Surrogate-model predictions

At the surrogate r2SCAN+rVV10 level, Cu (111) on top of Na3P (0001) (remark: this method failed a lab check: work of separation) shows an ideal work of separation (W_sep) of 1.02 J/m².
At the surrogate r2SCAN+rVV10 level, Pm-3m K3OI(110) on P21/m ZrSe3(001) shows an ideal work of separation (W_sep) of 0.33 J/m².
According to surrogate r2SCAN+rVV10, Cmc21 Rb2Se3(010) on Pnma SrSnO3(010) has an ideal work of separation (W_sep) of 0.88 J/m².
At the surrogate r2SCAN+rVV10 level, YGe (111) on top of TiS2 (0001) (remark: this method failed a lab check: work of separation) shows an ideal work of separation (W_sep) of 1.31 J/m².